Estimated by a model fitted to DFT

compound  theory  remark  work of separation [J/m²]
AgMg(110) on a Bi2O3(−101) substrate  surrogate r2SCAN+rVV10  this method failed a lab check: a work of adhesion's change between two substrates  1.04
Nb4O5(100)/AlF3(10-14) interface  surrogate r2SCAN+rVV10  this method failed a lab check: work of separation  2.34
ScRh3(100)/Na2S(111) interface  surrogate r2SCAN+rVV10  this method failed a lab check: work of separation  0.82
Pm-3m Ti3AlC(100) on Fm-3m SnF3(110)  surrogate r2SCAN+rVV10  this method failed a lab check: work of separation  2.23